formula, space group, theory, conduction spin splitting coefficient α [eV Å]
Ba6Ti2As3P6N13, "R-3, #148", ML-r²SCAN with spin–orbit coupling, 0.0000
B2H5C4N2O, "P1, #1", ML-r²SCAN with spin–orbit coupling, 0.0238
Rb5OICl2, "Immm, #71", ML-r²SCAN with spin–orbit coupling, 0.0000
Cs2RuF6, I4/mmm, ML-r²SCAN with spin–orbit coupling, 0.0000
BaSrCa4O7, "P3m1, #156", ML-r²SCAN with spin–orbit coupling, 0.0597
Sr3Sc2P4, "C2/c, #15", ML-r²SCAN with spin–orbit coupling, 0.0000
SbI3Br2O6, "Pm-3, #200", ML-r²SCAN with spin–orbit coupling, 0.0000
Cs2LiInBr6, "R-3m, #166", ML-r²SCAN with spin–orbit coupling, 0.0000